Estimates, from a fitted model

For each compound: ML-estimated band gap [eV]; ML-estimated static dielectric constant; ML-estimated formation enthalpy [eV/atom]; ML-estimated volume per atom [Å³]; ML-estimated incompressibility [GPa]
Na8Ga2Ge2S7 | 2.68 9.5 -1.06 23 29.4
P5Cd3Sb6Ga9 | 1.01 14.6 -0.27 25 68
Al2InHgPS4 | 2.39 13.0 -0.87 22 46.3
As0.02P0.98S | 2.78 7.2 -0.21 24 10.7
ErCu0.2Ag0.8Se2 | 1.78 14.7 -1.34 24 59
SbTl3Se4 | 1.15 31.5 -0.30 30 20.1
RbSm0.8La0.2S2 | 3.53 11.3 -2.10 29 42.7
CsPb0.69Sn0.31I3 | 1.41 26.5 -1.06 46 13.6
Cs2TaLi0.2Ag0.8Se4 | 2.20 7.2 -1.09 35 15.1
VBr0.5Cl1.5 | 3.01 5.2 -1.51 22 24.1
Ti0.8Fe0.2O2 | 2.33 35.7 -2.97 11.0 196
LiGa0.9Al0.1O2 | 5.58 7.5 -2.41 10.8 91
La0.85Ce0.15PS4 | 3.08 10.7 -1.36 24 44.4
Cu3As0.92P0.08S4 | 1.37 12.5 -0.23 18.3 83
KMn2Br5 | 4.31 6.8 -1.42 31 15.5
Eu2MgSi2S6O | 2.51 9.1 -1.87 22 51